## monolayer MoS2 on a Cd (10-10) electrode
ML-r2SCAN+rVV10 with HSE06 band edges results
remark: this method failed a lab check
electron barrier: 0.35 eV

## rhombohedral Pb2Hf2Ge11O30 in No. 160
ML-r²SCAN results
mean lattice thermal conductivity with one isotope of each element at 300 K by the Boltzmann equation in r2SCAN: 6.8 W/(m K)

## GdNbO2(SeO3)2 in Cmce, (010) surface, from the bulk band edges
ML-HSE06 results
ionization energy: 7.66 eV

## tetragonal Ca2Al5Cr2N8 in No. 139
ML-r²SCAN results
estimated band gap: 0.00 eV

## a-AgSbTeS (atomic ratio Ag:Sb:Te:S = 19:9:41:31)
ML-r²SCAN results
remark: a learned potential made the glass
static dielectric constant: 29.2

## junction between InxAl1−xAs (x = 0.75) and Hg0.125Cd0.8125Mg0.0625S0.4375Se0.5625 grown on InP(001)
ML-HSE06 with spin–orbit coupling results
remark: this method failed a lab check
hole barrier from the first layer into the second: 0.85 eV

## ZrVSi/ZnTe (110)
ML-r²SCAN results
interface energy: 0.57 J/m²

## Pr0.5B0.5O0.6N0.6 on GaN
ML-r2SCAN with hybrid band edges results
remark: a learned potential made the glass; this method failed a lab check; 4f levels left out
electron barrier: 1.49 eV

## cubic Cs3RhH6 in No. 225
ML-r2SCAN+D4 results
mean lattice thermal conductivity with one isotope of each element at 300 K by the Boltzmann equation in r2SCAN: 2.16 W/(m K)

## monoclinic C11H11NO2 in No. 11, C vacancy (V_{C}), in the growth that favours it most
ML-r2SCAN with HSE06 band edges results
remark: further charges may be stable
formation energy with Fermi level in mid gap: 0.45 eV

## monoclinic La2AlRhO6 in No. 11, neutral Rh vacancy (V_{Rh}), Rh-rich
ML-r²SCAN results
defect formation energy: 1.51 eV

## monoclinic Sr4Ti2NbRu3O16(021) surface in No. 8
ML-r²SCAN results
surface energy: 1.38 J/m2

## hexagonal KNbMo2Se6 in No. 189, Sr on the K site (Sr_{K})
ML-DD-RSH-CAM results
remark: further charges may be stable
transition level above valence band (0/-1): 1.60 eV

## monoclinic NaSc5Al2GeO13 in No. 5
ML-r²SCAN results
estimated band gap: 4.38 eV

## tetragonal BeSiAs2(211) surface in No. 122
ML-r2SCAN+rVV10 results
surface energy: 1.26 J/m2

## a-TaAsSeS (atomic ratio Ta:As:Se:S = 21:27:44:8)
ML-r2SCAN with HSE06's shift results
remark: a learned potential made the glass; this method failed a lab check
estimated Tauc gap: 1.60 eV

## benitoite-type BaSi4O9, Cl on the O site (Cl_{O}), in the growth that favours it most
ML-r2SCAN with HSE06 band edges results
remark: further charges may be stable
formation energy with Fermi level in mid gap: 2.38 eV

## cubic Fr2CuEuBr6 in No. 225
ML-r2SCAN+rVV10 results
energy of formation: -1.71 eV/atom

## NaTlB2Br8 in R-3
ML-r2SCAN+rVV10 results
hole mass: 4.5 m_e

## monolayer PtS2 on a TiC (100) electrode
ML-r2SCAN+rVV10 results
unrelaxed work of separation: 0.69 J/m²

## a-SiAsS (atomic ratio Si:As:S = 36:21:43)
ML-r2SCAN+D3 results
remark: a learned potential made the glass
estimated gap without tail states: 2.22 eV

## hexagonal Li2O2 (dilithium peroxide) in No. 194, C on the O site (C_{O})
ML-r2SCAN with HSE06 band edges results
remark: further charges may be stable
transition level above valence band (0/-1): 3.61 eV

## tetragonal Ca3Y3Zn29Cu3Ag6 in No. 99
ML-r²SCAN results
bulk modulus: 83 GPa

## triclinic VSi23O48(100) surface in No. 1
ML-r²SCAN results
surface energy: 1.48 J/m2

## a-Ti20.2Bi6.9W5.5O67.4
ML-r²SCAN results
remark: a learned potential made the glass
static dielectric constant: 27.4

## monoclinic IrPtSnSiSb in No. 14
ML-r²SCAN results
plasma energy in r2SCAN: 4.12 eV

## Gd2SCl4 in Cmmm
ML-r2SCAN+rVV10 results
mean electron mass: 4.5 m_e

## monoclinic Tb4N2Se3 in No. 12, F on the Se site (F_{Se})
ML-DD-RSH-CAM results
remark: further charges may be stable; 4f levels left out
transition level above valence band (+1/0): 2.66 eV

## monoclinic MgZn2F6 in No. 14
ML-HSE06 results
estimated band gap: 7.07 eV

## tetragonal BaIrGe3 in No. 107
ML-r²SCAN results
remark: without LO-TO splitting
top optical phonon: 220 cm-1

## a-Al27Si9.5B1.5O61.9
ML-r2SCAN+rVV10 results
remark: a learned potential made the glass
formation energy: -3.10 eV/atom

## W3Ta gate electrode on ZrO2, with 7 interfacial O atoms per nm²
ML-r²SCAN results
remark: a learned potential made the glass; this method failed a lab check
effective work function: 4.15 eV